Surrogate-model predictions

Calculations on a F atom at an interstitial site beside Re at a Hf site in polar orthorhombic HfO2 in Pca21 with ML-predicted HSE06 yield a binding energy (positive if they attract) (Fermi level at the conduction band's bottom) of -0.17 eV.
Calculations on Si on O's site next to interstitial Be in α-Al2O3 with ML-predicted HSE06 (remark: shallow levels aren't counted) yield a +8/+6 thermodynamic level (from VBM) of 1.13 eV.
With ML-estimated HSE06, we obtain for P at an O site next to interstitial H in monoclinic ZrO2 a reaction energy gain for P_O(+7) + H_i(+1) → P_O–H_i(+8) of -0.79 eV.
With surrogate r2SCAN, we obtain for As_Si bound to a nearest-neighbour Si vacancy with charge -1 in 3C-SiC a migration energy of 3.92 eV.
Calculations on a Mn_Ga substitution next to interstitial O in wurtzite GaN in P63mc with ML-estimated HSE06 yield a fixed-charge binding energy (q = +1) of 0.87 eV.